Learned estimates of DFT results for known or invented materials (not simulated directly).

ML-DFT (r2SCAN) gives VNi2Ga on Si(001), with segregated S an interface energy of 0.2 J/m². ML-DFT (r2SCAN) predicts that Ti2Pd3 on SiGe(001) has an interface energy of 0.1 J/m².